Estimates, from a fitted model

NdB0.8C0.2Pt3, ML-estimated melting point T_m: 1765 K (RT)
TbIn4Ge2Au (#166), ML-estimated lattice constant c: 28.58 Å (RT)